ML estimates for known or invented materials (not first-principles results).

When migration of the Ca vacancy in Ca₄CdGe₂Sb₂Se₁₂ (R3m) (ion charge: 2, path: the easiest) is calculated with ML-r2SCAN on a learned potential's paths, the activation energy for migration is 1.14 eV.